Estimated by a model fitted to DFT

Formula & Method & Remark & W$_{sep}$ [J/m2] \\
\hline
interface between Fe(110) and anatase-structured TiO$_{2}$(001) & surrogate r2SCAN+rVV10 & this method failed a lab check: a work of adhesion's change between two substrates & 1.93 \\
R-3m Bi$_{2}$Te$_{2}$S(0001)/Fm-3m SrF$_{2}$(111) & surrogate r2SCAN+rVV10 & - & 0.26 \\
I4$_{1}$md NbP(001)/P-4m2 Ga$_{2}$AsP(100) [zincblende (110)] & surrogate r2SCAN+rVV10 & this method failed a lab check: work of separation & 2.94 \\
Fm-3m Co(110) on Pnma Sn2S3(001) & surrogate r2SCAN+rVV10 & this method failed a lab check: work of separation & 2.07 \\
Cmcm ZrSi$_{2}$(001)/Pm-3m Ni$_{3}$Ge(100) & surrogate r2SCAN+rVV10 & - & 4.83 \\
P6/mmm TaB2(10-12) on Pm-3m LaZn(110) & surrogate r2SCAN+rVV10 & - & 3.18 \\
Pb(111) on Zr-ended SrZrO3(101) (orthorhombic perovskite structure) & surrogate r2SCAN+rVV10 & this method failed a lab check: a work of adhesion's change between two substrates & 0.6 \\
Li(110) on Ta-ended TaN(0001) (ε-TaN structure) & surrogate r2SCAN+rVV10 & this method has passed no lab check, and failed one on pairs that react & 2.91 \\